According to ML-DFT (r2SCAN), Sc4YC2S (P6/mmm, no. 191) has a heat of formation of -0.99 eV atom⁻¹.